Surrogate-model predictions

Task: estimate the surrogate r2SCAN+rVV10 result for cubic C(100) covered by orthorhombic ScSi(111) (remark: this method failed a lab check: work of separation).
Answer: ideal work of separation 3.54 J/m²

Q: What does surrogate r2SCAN+rVV10 give for P63/mmc Be(0001) on P63/mmc Hf2S(0001)?
A: The ideal work of separation is 3.75 J/m².

Task: estimate the surrogate r2SCAN+rVV10 result for P21/m Ir4Si5(001) on R-3m KLaS2(0001) (remark: this method failed a lab check: work of separation).
Answer: ideal work of separation 0.36 J/m²

Q: What does surrogate r2SCAN+rVV10 give for TiAl3-type NbGa3(001) covered by face-centered cubic Rh(111)?
A: The ideal work of separation is 4.45 J/m².

Q: What does surrogate r2SCAN+rVV10 give for tetragonal Li2CN2(101) covered by face-centered cubic Al(111) (remark: this method failed a lab check: work of separation)?
A: The ideal work of separation is 0.42 J/m².

Q: What does surrogate r2SCAN+rVV10 give for Fddd TiGe2(001) on R-3m Ba3V2O8(0001) (remark: this method failed a lab check: work of separation)?
A: The ideal work of separation is 0.55 J/m².

Task: estimate the surrogate r2SCAN+rVV10 result for cubic CsBr(110) covered by rhombohedral Bi2Se3(0001).
Answer: ideal work of separation 0.23 J/m²

Task: estimate the surrogate r2SCAN+rVV10 result for P42/nmc HgI2(001) on I4/mmm Na2HgO2(110).
Answer: ideal work of separation 0.22 J/m²

Task: estimate the surrogate r2SCAN+rVV10 result for Fe2P-type Pd2Si(11-21) covered by cubic ThN(111).
Answer: ideal work of separation 3.44 J/m²

Q: What does surrogate r2SCAN+rVV10 give for cubic GaAs(110) covered by orthorhombic MoP2(111) (remark: this method failed a lab check: work of separation)?
A: The ideal work of separation is 1.09 J/m².

Q: What does surrogate r2SCAN+rVV10 give for tetragonal CuInSe2(110) covered by rhombohedral KSmS2(10-14)?
A: The ideal work of separation is 0.54 J/m².

Q: What does surrogate r2SCAN+rVV10 give for tetragonal PdHg(101) covered by cubic HfN(100)?
A: The ideal work of separation is 2.29 J/m².

Task: estimate the surrogate r2SCAN+rVV10 result for the interface between Ga(010) and NaCl(110) (rock salt structure) (remark: this method failed a lab check: a work of adhesion's change between two substrates).
Answer: ideal work of separation 0.33 J/m²

Q: What does surrogate r2SCAN+rVV10 give for Pnma LaGaO3(001) on Fm-3m HfO2(110)?
A: The ideal work of separation is 1.58 J/m².

Q: What does surrogate r2SCAN+rVV10 give for F-43m CdSe(110) on C2221 Y3TaO7(100)?
A: The ideal work of separation is 0.81 J/m².

Task: estimate the surrogate r2SCAN+rVV10 result for rhombohedral Ni3C(01-12) covered by tetragonal CoPt(100).
Answer: ideal work of separation 3.84 J/m²

Task: estimate the surrogate r2SCAN+rVV10 result for C49 ZrSi2(001) covered by B1 HoS(100).
Answer: ideal work of separation 1.55 J/m²

Task: estimate the surrogate r2SCAN+rVV10 result for cubic ScSb(100) covered by orthorhombic CaTi2O4(001).
Answer: ideal work of separation 1.22 J/m²

Q: What does surrogate r2SCAN+rVV10 give for rhombohedral Bi2Te3(0001) covered by hexagonal BaAg5(0001) (remark: this method failed a lab check: work of separation)?
A: The ideal work of separation is 0.81 J/m².

Task: estimate the surrogate r2SCAN+rVV10 result for monoclinic AlNbO4(001) covered by hexagonal YB2(10-11) (remark: this method failed a lab check: work of separation).
Answer: ideal work of separation 1.2 J/m²

Task: estimate the surrogate r2SCAN+rVV10 result for cubic Si(111) covered by cubic MgPd(111) (remark: this method failed a lab check: work of separation).
Answer: ideal work of separation 2.91 J/m²

Task: estimate the surrogate r2SCAN+rVV10 result for P-AuBr(001) covered by orthorhombic SrSnO3(010).
Answer: ideal work of separation 0.37 J/m²

Q: What does surrogate r2SCAN+rVV10 give for the interface between V(110) and Ta-terminated TaN(10−12) (tungsten carbide structure) (remark: this method has passed no lab check, and failed one on pairs that react)?
A: The ideal work of separation is 4.3 J/m².

Q: What does surrogate r2SCAN+rVV10 give for orthorhombic MgB4(100) covered by rhombohedral B(10-11)?
A: The ideal work of separation is 2.55 J/m².

Q: What does surrogate r2SCAN+rVV10 give for rhombohedral B(01-12) covered by hexagonal WC(11-20) (remark: this method failed a lab check: work of separation)?
A: The ideal work of separation is 4.45 J/m².

Q: What does surrogate r2SCAN+rVV10 give for the interface between Bi(0001) and RhSi(001) (FeSi structure) (remark: this method has passed no lab check, and failed one on pairs that react)?
A: The ideal work of separation is 0.97 J/m².

Task: estimate the surrogate r2SCAN+rVV10 result for trigonal MgBr2(0001) covered by rhombohedral TlErS2(0001).
Answer: ideal work of separation 0.17 J/m²

Q: What does surrogate r2SCAN+rVV10 give for rhombohedral AlF3(01-12) covered by hexagonal CdS(11-20)?
A: The ideal work of separation is 0.87 J/m².

Task: estimate the surrogate r2SCAN+rVV10 result for tetragonal Pt3Ge(211) covered by rhombohedral B13C2(01-15).
Answer: ideal work of separation 3.53 J/m²

Task: estimate the surrogate r2SCAN+rVV10 result for R-3m AgScO2(11-20) on P42/mnm MgH2(100).
Answer: ideal work of separation 1.07 J/m²

Q: What does surrogate r2SCAN+rVV10 give for Pm-3m TiRu(111) on P63/m Si3N4(10-10) (remark: this method failed a lab check: work of separation)?
A: The ideal work of separation is 3.46 J/m².

Task: estimate the surrogate r2SCAN+rVV10 result for cubic InP(100) covered by cubic MgRh2O4(100).
Answer: ideal work of separation 3.14 J/m²